Surrogate-model predictions

| Compound | Functional | W_sep [J/m2] |
|---|---|---|
| P63/mmc V2GaC(0001) deposited on Pm-3n V3Sb(100) | surrogate r2SCAN+rVV10 | 4.4 |
| F-43m ZnTe(110) deposited on I-42d CuGaS2(110) | surrogate r2SCAN+rVV10 | 0.4 |